Estimates, from a fitted model

# ML-estimated work function Φ [eV]; ML-estimated Young's modulus [GPa]
SeS2 is 5.0 18.9
Ag3 Bi1 S3 is 5.1 24.0
CeRhIn4.91Sn0.09 is 4.1 109
Cl6 I1 In1 is 5.8 15.2
La$_{0.74}$Sr$_{0.26}$AlPt$_3$ is 3.9 176
Ca1 Mg6 is 3.4 51
Ge1 Se3 Ta1 is 5.0 61
ZrS1.58Se0.42 is 5.3 63
Al1 Ge1 is 4.4 96
Ca3BaO is 2.8 35.7
Bi$_{0.5}$Se$_3$Sb$_{1.5}$ is 5.1 40.1
O1 W2 is 4.7 293
Zn$_{1.22}$Sn$_{0.78}$N$_2$ is 4.5 186
Bi0.2In0.8TeBr is 5.1 25.1
Ir$_{0.8736}$Cr$_{0.0364}$Se$_2$ is 5.2 120
Mg$_3$As$_{1.9}$P$_{0.1}$ is 4.3 69